Machine-learning estimates, not calculations

Calculations on Nb<sub>3</sub>Sn (100)/ZrB<sub>12</sub> (100) with estimated r2SCAN+rVV10 yield a work of separation of 5.14 J/m2.